## KCuO (space group No. 129), neutral Cu vacancy (V(Cu)), Cu-rich
ML-r2SCAN meta-GGA results
formation energy: 0.90 eV